Machine-learning estimates, not calculations

When the Si_{Ga}–Cr_{i} center in α-GaN is calculated with ML-predicted HSE06, the binding energy (positive if they attract) (Si_Ga(+1) + Cr_i(0) → Si_Ga–Cr_i(+1)) is 0.25 eV.

We ran ML-predicted HSE06 on W on Al's site next to Y on Al's site in wurtzite AlN (space group P63mc) and found that its binding energy (positive if they attract) (W_Al(-1) + Y_Al(0) → W_Al–Y_Al(-1)) is 0.4 eV.

When the Nb_{Hf}–Sr_{Hf} center in polar orthorhombic HfO2 (space group Pca21) is calculated with ML-HSE06, the binding energy (positive if they attract) (Nb_Hf(-1) + Sr_Hf(-2) → Nb_Hf–Sr_Hf(-3)) is -0.17 eV.

We ran ML-predicted HSE06 on the N_{S}–Li_{i} center in 2H-WS2 and found that its binding energy (positive if they attract) (N_S(-1) + Li_i(+1) → N_S–Li_i(0)) is 0.92 eV.

We ran ML-HSE06 on a substitutional Al dopant adjacent to an interstitial vanadium atom in diamond cubic Si (space group Fd-3m) and found that its binding energy (positive if they attract) (Al_Si(-1) + vanadium_i(+2) → Al_Si–vanadium_i(+1)) is 1.17 eV.

We ran ML-predicted HSE06 on the Ti_{Si}–Mn_{i} center in 4H-SiC and found that its binding energy (positive if they attract) (between neutral defects) is 0.87 eV.

When the As_{O}–Ga_{Al} center in θ-Al2O3 (space group C2/m) is calculated with estimated HSE06, the binding energy (positive if they attract) (As_O(0) + Ga_Al(0) → As_O–Ga_Al(0)) is 0.2 eV.

When Mn at the Zr position adjacent to an interstitial vanadium atom in monoclinic ZrO2 (space group P21/c) is calculated with estimated HSE06, the binding energy (positive if they attract) (Fermi level at the host's own trapped hole's level) is -0.55 eV.

When interstitial H next to interstitial K in C (space group Fd-3m) is calculated with estimated HSE06, the binding energy (positive if they attract) (H_i(+1) + K_i(+1) → H_i–K_i(+2)) is -0.56 eV.

We ran estimated HSE06 on the Lu_{Ga}–N_{i} center in monoclinic InGaZnO4 (space group P2/m) (ordered arrangement of the alloy atoms) and found that its binding energy (positive if they attract) (Lu_Ga(0) + N_i(-1) → Lu_Ga–N_i(-1)) is 0.45 eV.

We ran estimated HSE06 on Mn on Ti's site next to Zr on Ti's site in rutile TiO2 (space group P42/mnm) and found that its binding energy (positive if they attract) (Fermi level at the host's own trapped hole's level) is -0.01 eV.

When the Se_{O}–V_{Hf} center in monoclinic ordered Hf0.5Zr0.5O2 (space group Pc) (ordered arrangement of the alloy atoms) is calculated with ML-estimated HSE06, the binding energy (positive if they attract) (Se_O(+2) + v_Hf(0) → Se_O–v_Hf(+2)) is 5.84 eV.

When Al on Mo's site next to Ti on Mo's site in 2H-MoS2 (space group P63/mmc) is calculated with estimated HSE06, the binding energy (positive if they attract) (Al_Mo(-1) + Ti_Mo(-1) → Al_Mo–Ti_Mo(-2)) is -0.04 eV.

When the Hf_{B}–Sr_{B} center in cubic BN (space group F-43m) is calculated with surrogate HSE06, the binding energy (positive if they attract) (Hf_B(+1) + Sr_B(0) → Hf_B–Sr_B(+1)) is 0.91 eV.

When the Re_{Zn}–H_{i} center in wurtzite ZnO is calculated with ML-predicted HSE06, the binding energy (positive if they attract) (Re_Zn(+3) + H_i(+1) → Re_Zn–H_i(+4)) is -1.5 eV.

When the F_{Se}–Cu_{i} center in 2H-WSe2 is calculated with surrogate HSE06, the binding energy (positive if they attract) (between neutral defects) is 0.73 eV.